1. monoclinic OSe5Sr6 (space group #12), temp. 300 K: ML-r2SCAN+rVV10 frequency below which heat is carried (50%) 52 cm-1
2. tetragonal Cs4SSe (space group #123): ML-r2SCAN+rVV10 shifted to the HSE06 gap refractive index at 589 nm (across c) 1.9
3. monoclinic NSSb (space group #14), hydrogen interstitial defect, defect formation energy minimized over growth conditions: ML-r2SCAN with HSE06 band edges (remark: further charges may be stable) formation energy with Fermi level at valence band top (charge +1) -0.1 eV
4. MgMo4Se8 (space group P63/mmc): ML-r²SCAN elastic constant (C44) 25 GPa